Surrogate-model predictions

At the ML-HSE06 level, Cu in an interstitial position adjacent to Cu in an interstitial position in zinc-blende ZnS [F-43m, No. 216] shows a pair binding energy for neutral pair from neutral constituents (isolated defects minus complex) of 1.52 eV.
At the ML-HSE06 level, Sn incorporated on the Al sublattice adjacent to Cd incorporated on the Al sublattice in wurtzite aluminum nitride shows a pair binding energy for (Cd(Al)-Sn(Al)) (q = 0) formed from Cd(Al) (q = -1) + Sn(Al) (q = +1) (isolated defects minus complex) of 0.55 eV.